Estimated by a model fitted to DFT

[ML-estimated r²SCAN+rVV10] Mo₅Si₃(100) (I4/mcm) on a CuAl₂(101) (I4/mcm) substrate: work per unit area to separate the interface into two free surfaces = 3.82 J/m^2
[ML-estimated r²SCAN+rVV10] ScAl₃(111) (Pm-3m) on a CuAl(001) (C2/m) substrate: work per unit area to separate the interface into two free surfaces = 2.62 J/m^2